Be in Ta at 900 K
functional: ML-r2SCAN
Gibbs energy of GB segregation: -1.78 eV

Mg-doped Ni at 750 K
functional: ML-r2SCAN
Gibbs energy of GB segregation: -0.55 eV

Sn in Ru at 850 K
functional: ML-r2SCAN
Gibbs energy of GB segregation: -0.68 eV

H-doped Cu at 900 K
functional: ML-r2SCAN
Gibbs energy of GB segregation: -0.19 eV

Ru in Rh at 400 K
functional: ML-r2SCAN
Gibbs energy of GB segregation: -0.11 eV

Cd in Ta at 400 K
functional: ML-r2SCAN
Gibbs energy of GB segregation: -0.44 eV

F-doped hcp-Co at 650 K
functional: ML-r2SCAN
Gibbs energy of GB segregation: -1.13 eV

Se-doped Al at 600 K
functional: ML-r2SCAN
Gibbs energy of GB segregation: -0.90 eV

Li-doped Au at 900 K
functional: ML-r2SCAN
Gibbs energy of GB segregation: -0.07 eV

Sn-doped Co at 700 K
functional: ML-r2SCAN
Gibbs energy of GB segregation: -0.64 eV

Sc-doped Al at 700 K
functional: ML-r2SCAN
Gibbs energy of GB segregation: -0.37 eV

Be-doped Ni at 400 K
functional: ML-r2SCAN
Gibbs energy of GB segregation: -0.40 eV